Machine-learning estimates, not calculations

surrogate r2SCAN+rVV10 run on LaPt₂(111) (Fd3̄m)/cobalt disilicide (111) (Fm3̄m) interface finished: work of separation = 2.8 J/m²
surrogate r2SCAN+rVV10 run on Pm-3m HoHg(111) on Pnma BaI2(001) (remark: this method failed a lab check: work of separation) finished: work of separation = 1 J/m²